Please note that all values here are machine-learned estimates of the indicated method's results, not actual calculations or measurements. Some random noise has been added.

For In(101) on B-ended TaB2(0001) (aluminium diboride structure) with Al impurities at 1.3e15 cm⁻² trapped beneath the film (remark: not checked against measurements), we find the ML-r2SCAN interfacial work of separation (both surfaces relaxed, impurity retained by the one that binds it more strongly) to be 0.98 J/m2.
Density functional theory with ML-r2SCAN puts the relaxed work of separation (cost per unit area of detaching the film, with the impurity on the more favourable face) for the In(101)/polar orthorhombic hafnia-type HfO2(100) boundary decorated with 2.6 C atoms per square nanometre (remark: not checked against measurements) at 0.5 J/m².
The ML-r2SCAN+rVV10 prediction for the work of separation after relaxation of Ru(0001)/SrO(110) (rock salt structure) with N at 12.5 atoms per nm² between film and substrate (remark: this method failed a lab check: a work of adhesion's change between two substrates) is 1.0 J/m².
As for Pb(111) in contact with Ti-ended Ti5Si3(10-11) (Mn5Si3 structure) across an interface containing an amount of Si equivalent to 1.08 ML (remark: this method has passed no lab check, and failed one on pairs that react), the relaxed adhesion energy (work per area to split the interface, minimized over which surface keeps the impurity) with ML-r2SCAN+rVV10 comes out at 1.23 J/m2.
The ML-r2SCAN+rVV10 number for the impurity-modified work of separation of W(110) deposited over a sheet density of 8.5e14 Cr atoms per cm² on rock salt-type NbN(110) (remark: this method has passed no lab check, and failed one on pairs that react) is 5.8 J/m².
The short answer is that the ML-r2SCAN relaxed film-substrate work of separation for a film of Ir(001) on rock salt-type VN(110) with 1/4 ML of C at the interface (remark: not checked against measurements) is 2.7 J/m².
